Estimated by a model fitted to DFT

Q: What does ML-estimated HSE06 give for Ba incorporated on the Hf sublattice next to interstitial Na in ferroelectric orthorhombic hafnia?
A: The association energy (neutral defects, energy cost of separating the pair) is 4.62 eV.

Task: estimate the ML-predicted HSE06 result for B on Si's site next to Pd on Si's site in 4H-SiC [P63mc].
Answer: association energy (B(Si)^1- + Pd(Si)^2- → (B(Si)-Pd(Si))^3-, energy cost of separating the pair) -0.71 eV